# Approximate values from a learned model

Formula; Space group; Theory; Ratio of absorption cross-section to particle volume for a small sphere suspended in water at wavelengths of 700 to 1350 nm [μm²/μm³]
InAl2; Fm-3m; ML-DFT (r2SCAN); 0.846
Mg2AlGa3; R-3m; ML-DFT (r2SCAN); 1.68
Rh2SiSb; Pmc21; ML-DFT (r2SCAN); 3.51
Ra3Sr3Ca2Au16; Cm; ML-DFT (r2SCAN); 7.96
LaMg2AlGa2Rh2; P21; ML-DFT (r2SCAN); 5.82
TiZrPd2Cu2Zn2; P-6; ML-DFT (r2SCAN); 6.16
La2CuGeSi2; Pmmm; ML-DFT (r2SCAN); 5.04
La2MnFePt; P4/mmm; ML-DFT (r2SCAN); 5.38
Ti5Al3N; P63/mcm; ML-DFT (r2SCAN); 4.82
Pt2SbTe2; P63/mmc; ML-DFT (r2SCAN); 4.78
Sc2Ru2Al; Immm; ML-DFT (r2SCAN); 4.76
CaPt2Sn2; C2/m; ML-DFT (r2SCAN); 6.44
CaMg8Si4; I4/mmm; ML-DFT (r2SCAN); 4.44
Sn3SeS2; P-3m1; ML-r²SCAN+rVV10; 2.28
Sc3LuZr2N6; C2/m; ML-DFT (r2SCAN); 21.1
Sc2ZnSi; P21/m; ML-DFT (r2SCAN); 7.74
Co2MoSi4; I4/mmm; ML-DFT (r2SCAN); 6.90
RhPtAu2; P4mm; ML-DFT (r2SCAN); 2.78
YMgTcPd; F-43m; ML-DFT (r2SCAN); 4.56
Pd4Au2Al3; C2/m; ML-DFT (r2SCAN); 4.17
Y2CuSi3; Fmmm; ML-DFT (r2SCAN); 4.54
YSi2B2C; I4/mmm; ML-DFT (r2SCAN); 7.94
YNb6V15Cr3Ga6Sn6; I-4m2; ML-DFT (r2SCAN); 3.95
Mg2Ni2Sn; Immm; ML-DFT (r2SCAN); 6.32